A fitted model's guesses for known or invented materials (not calculations)

## rhodium germanide Rh3Ge in Pmmn, #59, neutral Rh vacancy, Rh-rich
ML-DFT (r2SCAN) results
formation energy: 0.6 eV

## copper technetium oxide CuTcO4 in I41/a, #88
ML-hybrid DFT (HSE06) results
electronic permittivity: 7.2

## Sn2BrF3 in P213
ML-DFT (r2SCAN) results
mean electron effective mass: 1.3 electron masses

## intermetallic ScGaAl2 in P4/mmm, #123
ML-DFT (r2SCAN) results
formation energy: -0.5 eV per atom

## cadmium gadolinium oxide CdGd2O4 in Fd-3m, #227, Gd/Cd site exchange, charge: 0
ML-DFT (r2SCAN) results
energy to exchange two nearby atoms: 1.0 eV

## orthorhombic GeS(100) covered by fluorite-type NiSi2(110)
ML-r2SCAN+rVV10 results
remark: this method failed a lab check
work of separation: 0.6 J/m²

## ErBO3 in Pnma, (101) surface
ML-RPBE results
adsorption energy of OH by RPBE: 1.6 eV

## amorphous Ge41Ga7Si6Se46
ML-r2SCAN+D3 results
remark: a learned potential made the glass
formation energy: -0.2 eV/atom